crystal	symmetry	functional	density of states at the Fermi level with spin-orbit coupling [per eV per atom]
ScZrNi	Pnma	ML-r2SCAN	0.67